Estimates, from a fitted model

For each compound: ML-estimated Debye temperature θ_D [K]; ML-estimated Young's modulus [GPa]
Re3Si7: 554, 374
Ta0.98V0.02PdTe5: 159, 46.0
LaFePO0.97F0.03: 362, 131
TiSiRh (Pnma, No. 62): 442, 259
ErRhPb: 210, 101
Ca0.92Eu0.08Be2As2: 397, 108
HoNi5Ge3: 351, 162
Zn2SiTe4: 204, 49.6
Ca5MgSn3: 273, 58
Pm-3m PrRh3O: 273, 159
Na0.24Ag0.36CoO2: 357, 107
Sb3W: 258, 138
SmNiSi: 290, 117
SnB2Ru (Fm-3m, No. 225): 440, 242
Zr2Ti3In3N2: 382, 190
SrGe3Au: 258, 79
Ge0.7Sb0.3: 259, 77
YbB2Ir3: 322, 281
CeRhSb0.97Te0.03: 239, 109
Ge0.68W0.32Sn: 259, 133
BPbAu: 170, 74
NbIn2B2: 371, 196
LaAuGe2: 253, 95
Ba2Mg3Pd: 191, 34.8
AlBO: 846, 267
TaTiVN3: 631, 404
SmOs2Co2P12: 530, 261
LaZnH: 280, 79
LaAg0.024Cu0.376Te2: 213, 68
NdO6RuSr2: 396, 150
Rb0.94Na0.06: 60.2, 2.12
As7Se3 (P21/c, No. 14): 189, 32.4